Estimates for ideal, clean interfaces

According to ML-predicted r²SCAN+rVV10, ThSe2 (100) covered by SrTiO3 (100) has a work of separation of 0.4 J m-2.
According to ML-predicted r²SCAN+rVV10, LaBr3 (10-10) covered by Nb (110) (remark: this method failed a lab check: work of separation) has a work of separation of 0.7 J m-2.